AuTeO5 (P-1, #2) by ML-r2SCAN meta-GGA => effective mass of electrons 2.46 m0
NaMgF3 (010)/Ca3N4 (110) (Fdd2) by ML-r²SCAN+rVV10 with HSE06 band edges => valence band offset ΔEv (positive if lower in Ca3N4) -6.25 eV